Estimated by a model fitted to DFT

| formula | method | remark | result |
|---|---|---|---|
| cubic NbO(100) covered by α-MoGe$_{2}$(001) | estimated r2SCAN+rVV10 | - | work of separation per unit area 3.7 J/m^2 |
| tetragonal Y$_{2}$BiO$_{2}$(103) covered by WC-type ZrTe(10-10) | estimated r2SCAN+rVV10 | - | work of separation per unit area 0.7 J/m^2 |
| hexagonal CaP(10-10) covered by chalcopyrite AgAlTe$_{2}$(101) | estimated r2SCAN+rVV10 | - | work of separation per unit area 0.9 J/m^2 |
| tetragonal Hf$_{2}$Si(001) covered by cubic HfRu(100) | estimated r2SCAN+rVV10 | - | work of separation per unit area 5.8 J/m^2 |
| orthorhombic HfSi(001) covered by β′-TaRu(111) | estimated r2SCAN+rVV10 | - | work of separation per unit area 3.7 J/m^2 |
| trigonal Pr$_{2}$O$_{2}$S(0001) covered by α-GaGeTe(0001) | estimated r2SCAN+rVV10 | - | work of separation per unit area 0.4 J/m^2 |
| monoclinic InTaO$_{4}$(010) covered by B20 PdGa(110) | estimated r2SCAN+rVV10 | this method failed a lab check: work of separation | work of separation per unit area 1.2 J/m^2 |
| Ir(111)/HfO$_{2}$(001) (baddeleyite structure) interface | estimated r2SCAN+rVV10 | this method failed a lab check: a work of adhesion's change between two substrates | interface separation energy 1.5 J/m^2 |
| orthorhombic PdGe(011) covered by tetragonal Ti$_{2}$N(110) | estimated r2SCAN+rVV10 | - | work of separation per unit area 3.6 J/m^2 |
| AuCu3-type TmIn$_{3}$(110) covered by cubic ZrRu(110) | estimated r2SCAN+rVV10 | - | work of separation per unit area 3.1 J/m^2 |
| cubic LaPt$_{2}$(111) covered by cubic YPd$_{3}$(100) | estimated r2SCAN+rVV10 | - | work of separation per unit area 3.5 J/m^2 |
| orthorhombic Sr$_{2}$Sn(001) covered by zircon-type TaBO$_{4}$(110) | estimated r2SCAN+rVV10 | - | work of separation per unit area 1 J/m^2 |
| Pd(111)/TiB(210) (FeB structure) interface | estimated r2SCAN+rVV10 | this method has passed no lab check, and failed one on pairs that react | interface separation energy 4.8 J/m^2 |
| hexagonal Ti$_{2}$AlC(0001) covered by tetragonal CoSn$_{2}$(110) | estimated r2SCAN+rVV10 | - | work of separation per unit area 3.6 J/m^2 |
| orthorhombic FeAl$_{6}$(111) covered by monoclinic ZrTe$_{3}$(001) | estimated r2SCAN+rVV10 | - | work of separation per unit area 0.8 J/m^2 |
| film of R-3m CdCN2 (01-12) on I-42m Cu2ZnGeS4 (001) | estimated r2SCAN+rVV10 | - | work of separation per unit area 0.6 J/m^2 |
| rhombohedral KNdS$_{2}$(0001) covered by hexagonal Tc(0001) | estimated r2SCAN+rVV10 | this method failed a lab check: work of separation | work of separation per unit area 0.5 J/m^2 |
| P212121 BaSiO3(001) on I41/amd TiO2(101) | estimated r2SCAN+rVV10 | - | work of separation per unit area 0.8 J/m^2 |
| hexagonal ZnS(0001)B covered by cubic Co$_{2}$MnSi(111) | estimated r2SCAN+rVV10 | this method failed a lab check: work of separation | work of separation per unit area 2.1 J/m^2 |
| C15 HfMo$_{2}$(111) covered by hexagonal Ti$_{2}$AlC(0001) | estimated r2SCAN+rVV10 | - | work of separation per unit area 5.5 J/m^2 |
| tetragonal ZnGeAs$_{2}$(100) covered by fcc Co(100) | estimated r2SCAN+rVV10 | this method failed a lab check: work of separation | work of separation per unit area 2.7 J/m^2 |
| half-Heusler YNiSb(110) covered by cubic ScB$_{12}$(110) | estimated r2SCAN+rVV10 | this method failed a lab check: work of separation | work of separation per unit area 2.7 J/m^2 |
| Li(110)/LaScO$_{3}$(001) (orthorhombic perovskite structure) interface | estimated r2SCAN+rVV10 | this method failed a lab check: a work of adhesion's change between two substrates | interface separation energy 1.1 J/m^2 |
| rhombohedral NiS(10-11) covered by γ′-Cu$_{3}$Al(001) | estimated r2SCAN+rVV10 | - | work of separation per unit area 2 J/m^2 |